Learned estimates of DFT results for possibly hypothetical materials (not first-principles results)

Calculations on TaGaC in Cmce, orthorhombic with ML-r²SCAN yield a highest plasma frequency of 5.22 eV. With ML-HSE, we obtain for the (101) surface of GeB3 in Imma (from the bulk band edges) an electron affinity of 3.76 eV. With ML-r²SCAN with HSE06 band edges, we obtain for HfH2 on InAlP2(001) (remark: this method failed a lab check) a hole barrier of 1.29 eV. With ML-r²SCAN, we obtain for LiSO3Cl in C2/m a cohesive energy of 3.96 eV/atom.